Predictions of a model fitted to DFT for real and hypothetical materials

According to ML-DFT-r2SCAN, Sr₃Pt₁₂Sn (P4/mmm) has a solar absorptance αs (opaque) of 39 %.